ML-r2SCAN+rVV10 predicts that CsLiTlI$_3$ (space group Cmcm) has a formation energy from the elements of -1.28 eV per atom.

ML-r2SCAN with HSE06 band edges gives Ni on In's site in In2Ti2O7 (space group C2/m) (in the growth that favours it most) (remark: further charges may be stable) an E$_{form}$ (E$_F$ at midgap) of 1.19 eV.